ML-r²SCAN gives Al2 Pd1 Sc1 (Cmcm, orthorhombic) an ω_p of 4.1 eV. ML-HSE06+SOC predicts that Al₀.₂₅Ga₀.₇₅As/In₀.₂₅Ga₀.₇₅As₀.₁₈₇₅P₀.₈₁₂₅ on a (001) GaP₀.₈₇₅Sb₀.₁₂₅ substrate (remark: this method failed a lab check) has a valence band offset ΔE_v (positive if lower in the second layer) of 0.3 eV. ML-r²SCAN predicts that a dilute Cr dopant in metallic silver (Ag) (Fm-3m, cubic) has an enthalpy of solution from the pure element of 0.7 eV. ML-r²SCAN+rVV10 predicts that Re (0001) [P6₃/mmc] with an Ir₃Si (101) [I4/mcm] overlayer (remark: this method failed a lab check) has a work of separation of 5.7 J/m2.